Task: estimate the ML-r²SCAN+U result for the point defect v_{O}[0] in zinc silicate (Zn2SiO4) (Pnma).
Answer: total magnetic moment change ΔM upon vacancy formation 0.000 μ_B

Q: What does ML-r²SCAN give for a neutral O vacancy in Sr3V2O8 (Cmce)?
A: The total magnetic moment change ΔM upon vacancy formation is -0.003 μ_B.

Task: estimate the ML-r²SCAN result for the point defect v_{Se}[0] in Ga2TeSe2 (I41md).
Answer: total magnetic moment change ΔM upon vacancy formation 0.001 μ_B

Task: estimate the ML-r²SCAN+rVV10 result for the point defect v_{P}[0] in Ba2AgAuP2 (P-6m2).
Answer: total magnetic moment change ΔM upon vacancy formation 0.003 μ_B